Estimates for ideal, clean interfaces

a film of F-43m AlAs(100) on F-43m CdS(100) was studied in ML-estimated r²SCAN+rVV10, where its W_sep equals 2.41 J/m².